Estimates, from a fitted model

# ML-estimated refractive index; ML-estimated heat conductivity [W/(m K)]
Al0.96In0.04CuS2 [I-42d] = 2.43 3.3
Rb<sub>3</sub>K<sub>6</sub>Y<sub>4</sub>P<sub>3</sub>O<sub>18</sub> = 1.65 1.3
FeCu2TeClO6 = 2.17 3.6
Na<sub>2</sub>Sb<sub>4</sub>S<sub>7</sub> = 2.84 1.1
K<sub>4</sub>PbSe<sub>3</sub> [P4/ncc] = 2.13 1.0
Rb<sub>2</sub>Sn<sub>2</sub>BI<sub>6</sub>Br<sub>3</sub> = 2.24 0.28
Gd<sub>3</sub>Te<sub>2</sub>Ag<sub>3</sub>O<sub>12</sub> = 2.03 1.7
CeMnCu6P5O17 = 1.92 2.0
Cs4MnBr6 [R-3c] = 1.68 0.54
MgCr<sub>1.96</sub>Rh<sub>0.04</sub>O<sub>4</sub> = 2.07 10
BeFe<sub>2</sub>O<sub>4</sub> = 2.27 10
Ho<sub>2</sub>Pb<sub>2</sub>O<sub>7</sub> = 2.26 1.6
Lu<sub>3</sub>BrO<sub>4</sub> = 1.98 4.7
CsZnCl<sub>3</sub> [P6<sub>3</sub>/mmc] = 1.63 0.60
S<sub>0.1</sub>Te<sub>0.9</sub> = 4.76 1.2
Rb5Ba3Co2F15 = 1.46 1.3